Rough figures, taken from calculations and perturbed at random

1. m-ZrO2, C-Sr pair (C_{O}–Sr_{Zr}): approximate HSE06 hybrid DFT (-/2-) defect level below the bottom of the conduction band 1.72 eV
2. wurtzite GaN (space group P63mc), As on N's site next to Be on Ga's site: approximate HSE06 hybrid DFT (remark: As_N–Be_Ga can rearrange into a lower defect) pair binding energy (isolated defects minus complex) for As_{N}^+ + Be_{Ga}^0 + h⁺ → (As_{N}–Be_{Ga})^2+ 1.61 eV